About these data: all values are estimated by a machine-learned model of the named method and are neither calculated nor measured. Some random noise has been added.

Note that the ML-predicted HSE06 neutral-pair binding energy (positive when the pair is more stable than its separate neutral parts) for Al at a site normally held by Sn as a nearest neighbour of the Au-on-Sn substitution in rutile SnO2 is 0.5 eV.
The ML-predicted HSE06 value of the defect-defect binding energy for one Ga atom in place of a host Si atom immediately neighbouring Mg on the Si sublattice in SiGe (F-43m) (remark: all defects neutral) is 0.09 eV.
ML-predicted HSE06 | As on the S sublattice adjacent to one Al atom in place of a host W atom in monolayer WS2 | pair dissociation energy (energy needed to split the neutral pair into isolated neutral defects) | about 0.40 eV
The ML-predicted HSE06 value of the pair binding strength (energy by which the neutral pair lies below its separate neutral constituents) for InP (F-43m) containing Pd at an interstitial site and the P monovacancy as nearest neighbours is 1.84 eV.
The ML-predicted HSE06 functional places the interstitial binding energy (relative to the existing neutral cluster and a distant neutral interstitial, positive if bound) for a cluster of four P substituted next to a vacancy in germanium after capturing a single Pt interstitial at 3.8 eV.
ML-predicted r2SCAN+rVV10 relaxed interfacial work of separation for O-ended PdCoO2(0001) (delafossite structure) covered first with Ti at 10.9 atoms per nm² and then with Rh(001) (remark: this method has passed no lab check, and failed one on pairs that react): 6.41 J/m2.
Estimated minimum segregation energy (interface minus semiconductor interior, at the most favourable site) for an interface between NiP3 and Si(110) containing substitutional S (remark: an idealized interface) (ML-predicted r2SCAN): about -2.1 eV.
For the segregation energy (final minus initial energy as the dopant leaves the semiconductor interior for the best interface site) of a single C interstitial placed at the ScSi (CrB type)-on-Si(111) interface (remark: an idealized interface), ML-predicted r2SCAN yields -3.3 eV.
The pairwise binding energy for a pair of adjacent defects in zinc-blende ZnTe comprising a single Mn interstitial and substitutional Cl on the Te site (remark: all defects neutral), according to ML-predicted HSE06, is about 0.41 eV.
For Mg occupying one Si site at the buried interface of Sr-covered Si(001) (remark: an idealized interface), the minimum segregation energy (interface minus semiconductor interior, at the most favourable site) expected from ML-predicted r2SCAN is -2.23 eV.
With exchange and correlation described by ML-predicted HSE06, the pair dissociation energy (energy needed to split the neutral pair into isolated neutral defects) for the product of interstitial Pt falling into a single Si vacancy in 3C-SiC is 9.5 eV.
